Learned estimates of DFT results for materials that may not exist

formula	theory	remark	unrelaxed work of separation [J/m²]
LuTa gate on a-ZrO2	ML-r²SCAN	a learned potential made the glass	4.28
crystalline W3Ru gate on a-SiO2	ML-r²SCAN	a learned potential made the glass	1.66
crystalline Zr3WN4 gate on a-Al2O3	ML-r²SCAN	a learned potential made the glass	1.18
largely disordered Pt3Y gate on a-Al2O3, with 4.5 O/nm² at the interface	ML-r²SCAN	a learned potential made the glass	3.07
Mg3Pt gate on a-HfO2	ML-r²SCAN	a learned potential made the glass	2.01
largely disordered Zr3Ni on amorphous ZrO2 with 4.5 O/nm² between them	ML-r²SCAN	a learned potential made the glass	3.98
CaLa gate on a-SiO2	ML-r²SCAN	a learned potential made the glass	3.14
Ta3Zr gate on a-ZrO2	ML-r²SCAN	a learned potential made the glass	3.82
MnRu gate on a-Al2O3	ML-r²SCAN	a learned potential made the glass	1.65
Sb3Sc gate on a-Al2O3	ML-r²SCAN	a learned potential made the glass	1.22
Hf3Ta gate on a-HfSiO4	ML-r²SCAN	a learned potential made the glass	3.07
crystalline Ta3MoN4 gate on a-HfSiO4, with 7 O/nm² at the interface	ML-r²SCAN	a learned potential made the glass	2.73
Nb3Mo gate on a-HfO2	ML-r²SCAN	a learned potential made the glass	3.03
crystalline Nb3VN4 gate on a-SiO2	ML-r²SCAN	a learned potential made the glass	0.87
AgTa on amorphous SiO2	ML-r²SCAN	a learned potential made the glass	0.44
crystalline TaScN2 gate on a-ZrO2, with 4.5 O/nm² at the interface	ML-r²SCAN	a learned potential made the glass	5.27
NiW gate on a-HfO2	ML-r²SCAN	a learned potential made the glass	2.43
Lu gate on a-HfO2	ML-r²SCAN	a learned potential made the glass	4.46
Sb3Ag on amorphous ZrO2 with 2 O/nm² between them	ML-r²SCAN	a learned potential made the glass	1.36
AuTi gate on a-ZrO2	ML-r²SCAN	a learned potential made the glass	3.03
Ru3Al gate on a-ZrO2	ML-r²SCAN	a learned potential made the glass	2.34
BaCr gate on a-ZrO2, with 4.5 O/nm² at the interface	ML-r²SCAN	a learned potential made the glass	2.93
NiTl gate on a-SiO2	ML-r²SCAN	a learned potential made the glass	0.06
largely disordered Ta3Os on amorphous HfSiO4	ML-r²SCAN	a learned potential made the glass	2.69